Output of a DFT surrogate (not simulated directly)

Q: What does ML-r2SCAN meta-GGA give for Ag5MnTe5 in C2/m, no. 12?
A: The DOS at the Fermi level is 0.39 per eV per atom.

Q: What does ML-r2SCAN meta-GGA give for Cu3F12KLi4 in Im-3, no. 204?
A: The DOS at the Fermi level is 0.8 per eV per atom.

Task: estimate the ML-r2SCAN+rVV10 result for TiH2Te2 in C2/m.
Answer: DOS at the Fermi level 0.27 per eV per atom

Q: What does ML-r2SCAN meta-GGA give for AlCuScZr in F-43m, no. 216?
A: The DOS at the Fermi level is 0.57 per eV per atom.

Task: estimate the ML-r2SCAN meta-GGA result for CoNi2Al9 in P6/mmm.
Answer: DOS at the Fermi level 0.25 per eV per atom

Q: What does ML-r2SCAN+rVV10 give for Sc4Se3Sn in P4/nmm, no. 129?
A: The DOS at the Fermi level is 0.43 per eV per atom.

Task: estimate the ML-r2SCAN meta-GGA result for C2CoGaMo4 in P-6m2, no. 187.
Answer: DOS at the Fermi level 0.47 per eV per atom

Task: estimate the ML-r2SCAN meta-GGA result for CaNiNp2S6Sr2 in P4mm, no. 99.
Answer: DOS at the Fermi level 0.09 per eV per atom

Task: estimate the ML-r2SCAN meta-GGA result for TaNb5Sn2 in P-4m2.
Answer: DOS at the Fermi level 1.3 per eV per atom

Task: estimate the ML-r2SCAN meta-GGA result for HfAu4In3 in R-3m.
Answer: DOS at the Fermi level 0.34 per eV per atom

Q: What does ML-r2SCAN meta-GGA give for GaTi2Zn2 in C2/m?
A: The DOS at the Fermi level is 0.48 per eV per atom.

Task: estimate the ML-r2SCAN meta-GGA result for Mg2MoS10Sc6Se2 in R-3m, no. 166.
Answer: DOS at the Fermi level 0.16 per eV per atom